Estimated by a model fitted to DFT

Q: What does ML-HSE06 hybrid DFT give for a substitutional Cl impurity at the N site neighboring a substitutional P impurity at the Si site in sinoite (Si2N2O)?
A: The binding energy (positive if they attract) (Fermi level at the conduction band's bottom) is 0.07 eV.

Task: estimate the ML-HSE06 hybrid DFT result for Sr on Ti's site next to interstitial Cu in anatase TiO2 [I41/amd].
Answer: binding energy (positive if they attract) (Sr_Ti(0) + Cu_i(+2) → Sr_Ti–Cu_i(+2)) 0.12 eV